Estimated by a model fitted to DFT

1. SrHg(100)/ditantalum silicide (211) interface: ML-r²SCAN+rVV10 ideal work of separation 2.2 J m⁻²
2. scandium diboride (10-11)/cubic carbon(110) interface: ML-r²SCAN+rVV10 (remark: this method failed a lab check: work of separation) ideal work of separation 3.9 J m⁻²
3. P4/mmm CoPt(100) on P4/mmm SrNb4O6(001): ML-r²SCAN+rVV10 ideal work of separation 1.8 J m⁻²
4. iron(111)/molybdenum diboride (01-12) interface: ML-r²SCAN+rVV10 ideal work of separation 4 J m⁻²
5. Mo3Ga(111)/indium nitride (0001)A interface: ML-r²SCAN+rVV10 (remark: this method failed a lab check: work of separation) ideal work of separation 4.1 J m⁻²
6. hafnium diboride (10-11)/copper germanium telluride (010) interface: ML-r²SCAN+rVV10 ideal work of separation 1.7 J m⁻²
7. thulium(0001)/PtIn2(111) interface: ML-r²SCAN+rVV10 ideal work of separation 2.8 J m⁻²
8. Fm-3m Ca(110) on P63/mmc CuScO2(11-22): ML-r²SCAN+rVV10 (remark: this method failed a lab check: work of separation) ideal work of separation 2.3 J m⁻²
9. iridium oxide (100)/barium bismuthate (010) interface: ML-r²SCAN+rVV10 (remark: this method failed a lab check: work of separation) ideal work of separation 2.2 J m⁻²
10. P-6m2 NbN(10-12) on I-42m Cu2ZnSiTe4(110): ML-r²SCAN+rVV10 (remark: this method failed a lab check: work of separation) ideal work of separation 2.7 J m⁻²
11. Cmcm ScGe(111) on Pnma NdGaO3(001): ML-r²SCAN+rVV10 (remark: this method failed a lab check: work of separation) ideal work of separation 1.9 J m⁻²
12. copper(111)/disilicon dinitride oxide (010) interface: ML-r²SCAN+rVV10 (remark: this method failed a lab check: work of separation) ideal work of separation 1.7 J m⁻²
13. TaIr3(111)/tantalum disilicide (0001) interface: ML-r²SCAN+rVV10 ideal work of separation 5.4 J m⁻²
14. Y(0001) on ScB2(10−11) (aluminium diboride structure): ML-r²SCAN+rVV10 (remark: this method has passed no lab check, and failed one on pairs that react) ideal work of separation 2.7 J m⁻²
15. KYS2(0001)/La3TaO7(110) interface: ML-r²SCAN+rVV10 ideal work of separation 1.7 J m⁻²
16. Fm-3m LaSe(100) on P42/mnm CrO2(100): ML-r²SCAN+rVV10 ideal work of separation 2.9 J m⁻²